Estimates, from a fitted model

For each compound: ML-estimated elastic constant c33 [gigapascals]; ML-estimated polycrystalline shear modulus [GPa]; ML-estimated bulk modulus [GPa]; ML-estimated Debye temperature [K]; ML-estimated formation energy [eV/atom]
Mg0.029Zr0.029Al0.8478In0.0942N | 327 110 184 781 -1.46
Pd2La | 165 35 108 218 -0.85
Rb3Mg2Ni3Cl13 | 43.8 11 22.1 213 -1.76
hexagonal In0.2Sc0.8N (space group P6_3mc) | 369 130 194 701 -1.69
SnZn2Se3S | 64 21 37.9 232 -0.70
DySbO4 | 301 70 162 422 -2.69
GaB0.99O0.01 | 241 80 123 522 -0.03
Yb0.4Ce0.6 | 35.9 12 17.9 122 -0.06